Properties predicted by machine learning for real and hypothetical materials (not first-principles results)

When the (101̄0) face of hexagonal Al1 C1 Y2 (#194) is calculated with ML-RPBE, the RPBE adsorption energy of CH₃ is 0.2 eV.

When yttrium on the sulfur site in monoclinic Nb1 S3 (#14) is calculated with ML-DD-RSH-CAM (remark: further charges may be stable), the (0/−) level relative to the valence band maximum is 0.9 eV.